Surrogate-model predictions

β-Ga2O3 in C2/m, interstitial H next to interstitial Na / ML-DFT-HSE06 / binding energy (positive if they attract) (H_i(+1) + Na_i(+1) → H_i–Na_i(+2)) -0.22 eV
4H-carborundum, Sn_C–Ti_Si center / ML-predicted DFT-HSE06 / binding energy (positive if they attract) (Sn_C(+2) + Ti_Si(0) → Sn_C–Ti_Si(+2)) 0.91 eV
corundum (aluminum(III) oxide), Mg_Al–Te_O center / ML-DFT-HSE06 / binding energy (positive if they attract) (Mg_Al(-1) + Te_O(0) → Mg_Al–Te_O(-1)) 0.14 eV
diamond cubic elemental silicon in Fd-3m, #227, Pd_Si–Ni_i center / surrogate DFT-HSE06 / binding energy (positive if they attract) (Pd_Si(-1) + Ni_i(0) → Pd_Si–Ni_i(-1)) 0.53 eV
hafnon (hafnium(IV) silicate), Y_Hf–Zn_Hf center / surrogate DFT-HSE06 / binding energy (positive if they attract) (between neutral defects) 0.69 eV
carbon in Fd-3m, #227, Al_C–Se_C center / ML-predicted DFT-HSE06 / binding energy (positive if they attract) (Al_C(-1) + Se_C(0) → Al_C–Se_C(-1)) -0.03 eV
wurtzite AlN in P63mc, Fe on Al's site next to Ge on Al's site / surrogate DFT-HSE06 / binding energy (positive if they attract) (between neutral defects) 2.46 eV
m-zirconium(IV) oxide, Ga_O–W_Zr center / ML-DFT-HSE06 / binding energy (positive if they attract) (Ga_O(+3) + W_Zr(+2) → Ga_O–W_Zr(+5)) -0.5 eV
h-boron nitride, Al_B–Cr_i center / estimated DFT-HSE06 / binding energy (positive if they attract) (Al_B(0) + Cr_i(+2) → Al_B–Cr_i(+2)) 0.64 eV
wurtzite GaN in P63mc, P on N's site next to interstitial Fe / surrogate DFT-HSE06 / binding energy (positive if they attract) (P_N(0) + Fe_i(+2) → P_N–Fe_i(+2)) 0.5 eV
2H-tungsten(IV) sulfide, V_W–Co_i center / ML-estimated DFT-HSE06 / binding energy (positive if they attract) (between neutral defects) 2.28 eV
2H-tungsten(IV) selenide in P6_3/mmc, #194, N_Se–P_Se center / surrogate DFT-HSE06 / binding energy (positive if they attract) (N_Se(0) + P_Se(0) → N_Se–P_Se(0)) 0.37 eV
beta-trisilicon tetranitride, Cd_Si–Be_i center / surrogate DFT-HSE06 / binding energy (positive if they attract) (Fermi level at the valence band's top) 1.39 eV
monoclinic hafnium(IV) oxide, Be_Hf–La_Hf center / ML-estimated DFT-HSE06 / binding energy (positive if they attract) (between neutral defects) 1.95 eV
rutile (titanium(IV) oxide), Na_Ti–H_i center / ML-estimated DFT-HSE06 / binding energy (positive if they attract) (Na_Ti(-1) + H_i(+1) + h⁺ → Na_Ti–H_i(+1)) 0.42 eV
wurtzite beryllium monoxide in P6_3mc, #186, H_i–Ni_i center / ML-predicted DFT-HSE06 / binding energy (positive if they attract) (Fermi level at the valence band's top) -1.59 eV
diamond-cubic Ge in Fd-3m, F on Ge's site next to Pd on Ge's site / ML-predicted DFT-HSE06 / binding energy (positive if they attract) (Fermi level at the conduction band's bottom) 1.54 eV
cubic cadmium(II) telluride, As_Te–N_Te center / ML-DFT-HSE06 / binding energy (positive if they attract) (As_Te(-1) + N_Te(-1) → As_Te–N_Te(-2)) -0.17 eV
wurtzite zinc monoxide, In_Zn–Te_O center / ML-predicted DFT-HSE06 / binding energy (positive if they attract) (In_Zn(+1) + Te_O(+1) → In_Zn–Te_O(+2)) -0.39 eV
zinc-blende SiGe, B_Ge–C_i center, ordered alloy structure / ML-estimated DFT-HSE06 / binding energy (positive if they attract) (B_Ge(-1) + C_i(0) → B_Ge–C_i(-1)) 0.86 eV
zinc-blende gallium monoarsenide in F-43m, #216, Si_Ga–Li_i center / ML-predicted DFT-HSE06 / binding energy (positive if they attract) (between neutral defects) -0.13 eV
rutile tin(IV) oxide, Cu_Sn–W_Sn center / estimated DFT-HSE06 / binding energy (positive if they attract) (Cu_Sn(-1) + W_Sn(+2) → Cu_Sn–W_Sn(+1)) 1.48 eV
zinc-blende boron monoarsenide, I_As–P_As center / surrogate DFT-HSE06 / binding energy (positive if they attract) (between neutral defects) 0.17 eV
rhombohedral lanthanum aluminium oxide, P_La–Be_i center / ML-predicted DFT-HSE06 / binding energy (positive if they attract) (Fermi level at the conduction band's bottom) 3.04 eV